Estimated by a model fitted to DFT

* 4H-SiC, Ga at the C position next to Te at the C position: surrogate hybrid DFT (HSE06) association energy (isolated defects minus complex) for (Ga(C)–Te(C))• formed from Ga(C)′ + Te(C)•• 0.87 eV
* monoclinic HfO2 (P21/c), B on Hf's site next to Re on Hf's site: ML-estimated hybrid DFT (HSE06) association energy (isolated defects minus complex) for (B(Hf)–Re(Hf))′′′ formed from B(Hf)′ + Re(Hf)′′ 0.19 eV